Surrogate-model predictions

formula & space group & system & theory & result \\
\hline
theta-Al2O3 & - & Ca_Al-Na_i pair & surrogate HSE06 & pair binding energy at total charge 0 0.75 eV \\
zinc-blende CdTe & - & C_Cd-Si_Cd pair & ML-HSE06 & neutral binding energy 0.61 eV \\
monoclinic ZrO2 & - & complex of substitutional sulfur on the oxygen sublattice and a zinc atom occupying a zirconium site & ML-HSE06 & charge-conserving binding energy for S_O(+2) + Zn_Zr(-2) → S_O–Zn_Zr(0) 2.23 eV \\
rock-salt MgO & - & Al on Mg's site next to Ti on Mg's site & surrogate HSE06 & defect-pair binding energy for Al_Mg(+1) + Ti_Mg(0) → Al_Mg–Ti_Mg(+1) 0.07 eV \\
germanium & - & 1NN complex of the Si_Ge substitutional defect with Cl substituting for Ge & ML-HSE06 & energy gain upon Cl_Ge(+2) + Si_Ge(0) → Cl_Ge–Si_Ge(+2) 0.13 eV \\
β-Ga2O3 & - & S_O-Se_O complex & estimated HSE06 & binding energy (positive if they attract) (Fermi level at the host's own trapped hole's level) -2.91 eV \\
4H-SiC & P63mc & Al_Si-Te_Si complex & ML-predicted HSE06 & binding energy with pair and constituents neutral 2.7 eV \\
quartz (SiO2) & P3221 & vacancy of Si next to interstitial F & ML-HSE06 & binding energy (positive if they attract) (Fermi level at mid-gap) 1.7 eV \\